Estimates, from a fitted model

For each compound: ML-estimated static dielectric constant; ML-estimated band gap [electron volts]; ML-estimated bulk modulus [GPa]; ML-estimated Debye θ [kelvins]
SbO2F, 12.1, 3.57, 64, 399
platinous bromide, 6.1, 1.87, 18.6, 123
Sr2SNiO6, 10.4, 4.07, 105, 406
Na4GeSe4, 9.0, 2.47, 22.6, 203
Cs4PI3O12, 8.0, 4.08, 22.5, 188
KS3, 7.2, 2.39, 14.7, 218
selenium(VI) fluoride, 3.59, 6.77, 6.9, 152
germanium carbide, 10.1, 2.58, 198, 741
Sr2YbNb0.9Ta0.1Ce0.018O6.04, 29.1, 3.81, 140, 430
Ba3In2SO5, 19.8, 2.73, 86, 287
BiPH4O6, 14.2, 4.07, 40.4, 320
Eu4MnSe6O, 16.4, 1.15, 68, 212
Li2H6PtO6, 8.2, 3.04, 56, 428
NaNbZnO4 (P4322), 13.5, 3.76, 102, 441
SrGd2MnO6, 20.1, 2.25, 147, 410
Gd2MnFeO6, 21.5, 1.25, 169, 427
Ba2DyNb0.9S0.1Ce0.018O6.04, 37.9, 3.64, 146, 432
CrSnO4, 19.2, 1.53, 207, 575
Mg2CrSnO6, 13.6, 2.54, 171, 590
Sr2TiRuO6, 38.5, 0.74, 179, 475
In7Br16 (Pnnm), 11.3, 3.23, 13.1, 121
RbNdAs4O12 (P21/c), 8.7, 4.46, 58, 353
YbGdO3, 20.8, 4.27, 150, 388
AgAlCrWO8, 10.6, 2.19, 88, 360
TbTaSnO6, 20.0, 4.05, 171, 448
ScPSe4, 11.0, 1.56, 27.5, 201
AgY(SeO4)2, 9.8, 3.80, 81, 327
Ba2TbYb0.009Ce0.009TaO6.04, 36.0, 4.37, 154, 411
IrMn2O6V, 14.6, 1.48, 125, 382
Ca3LaNb3O12, 34.1, 4.27, 126, 473
Bi2P3H3O9, 11.5, 3.63, 34.4, 276
Y2MnO4, 11.9, 3.77, 143, 467